Values estimated by a neural network for possibly hypothetical materials

According to ML-HSE06, K4Li3Y4GeCl21 (P422) has a predicted VBM–CBM gap of 4.98 eV.
At the ML-r2SCAN+rVV10 level, Rb2Y7MnSb7S23 (Ama2) shows a bulk modulus K of 36.1 GPa.
According to ML-r2SCAN with HSE06's shift, amorphous Ta66Zr23Ca6Mo5 oxide (remark: a learned potential made the glass; this method failed a lab check) has a predicted Tauc bandgap Eg of 4.50 eV.
According to ML-r2SCAN, C17H16N2 (I4_1) (for T = 300 K) has a lattice contribution to thermal conductivity in the isotopically pure limit of 1.42 W/(m K).
According to ML-r2SCAN, La2Al11AgAu6 (Pmm2) has a rigidity modulus of 51 GPa.
At the ML-r2SCAN+rVV10 with HSE06 band edges level, In2O3(110) with a Sn(100) overlayer (remark: this method failed a lab check) shows a Schottky barrier height for electrons of -0.31 eV.
According to ML-r2SCAN, TiP on CdTe(001) has an interface energy per unit area of 1.03 J/m2.
According to ML-HSE06 + SOC, an AlSb/Hg0.5Mg0.5S0.25Se0.4375Te0.3125 heterostructure grown on GaSb(001) (remark: this method failed a lab check) has a valence band offset of AlSb with respect to Hg0.5Mg0.5S0.25Se0.4375Te0.3125 of 0.82 eV.
At the ML-r2SCAN level, Ni5Ir4Tl (P4/mmm) shows a predicted VBM–CBM gap of 0.00 eV.
At the ML-r2SCAN level, Cs2CaV2O7 (P-1) shows an ε(0) of 7.9.
According to ML-r2SCAN, Zn solute in Pt at 600 K has an intergranular segregation free energy of 0.01 eV.
At the ML-HSE06 level, a magnesium vacancy in MgZnPo2 (Cm) (remark: further charges may be stable) shows a (0/-) acceptor level above the valence band of 0.27 eV.
According to ML-r2SCAN with HSE06's shift, amorphous Mg₁₈.₄Si₁₁.₆Y₁₁.₁Ba₇.₃O₂₃.₇N₂₇.₉ (remark: a learned potential made the glass; this method failed a lab check) has a predicted Tauc bandgap Eg of 3.32 eV.
At the ML-r2SCAN level, largely disordered Al3Pb on amorphous HfO2 with 4.5 O/nm² between them (remark: a learned potential made the glass) shows a work of adhesion Wad for rigid separation of 2.89 J/m2.
At the ML-r2SCAN level, orthorhombic Pr2NiO4 (Cmce) shows an effective mass of electrons of 0.83 m₀.
At the ML-r2SCAN level, C6H8AgBF4N4 (P-1) shows an electronic contribution to the dielectric constant of 2.56.
According to ML-r2SCAN+rVV10, LaGeAs3 (P21/c) has a Tr(κL)/3 of the isotopically pure material at room temperature (BTE, r2SCAN functional) of 2.81 W/(m K).
According to ML-HSE06, AgFeTiO4Cl (P2_1/c) has a predicted VBM–CBM gap of 1.90 eV.
At the ML-r2SCAN level, amorphous SiO2/HfO2 with an oxide layer of 50% Cs and 50% Ca (remark: a learned potential made the glass; this method failed a lab check; the HfO2 is largely crystalline) shows a gate threshold voltage shift of -1.612 V.
At the ML-r2SCAN level, the Na3Ge3TaSi2O14 (10-10) surface (P321) shows an E_surf of 1.02 J/m2.
At the ML-r2SCAN level, SnAl3 (I4/mmm) shows a plasma frequency of 9.88 eV.
At the ML-r2SCAN+rVV10 level, amorphous Ga52C25O12H11 (2.661 g/cm3) (remark: a learned potential made the glass) shows an energy of formation from the elements of -0.17 eV/atom.
At the ML-r2SCAN+rVV10 with HSE06 band edges level, a Te(10-10)/Mg2Ge(110) heterostructure shows a valence band offset of Te with respect to Mg2Ge of -0.05 eV.
At the ML-r2SCAN+rVV10 level, amorphous Si72Zr22Al6 oxynitride with 62% N (remark: a learned potential made the glass) shows an energy of formation from the elements of -1.88 eV/atom.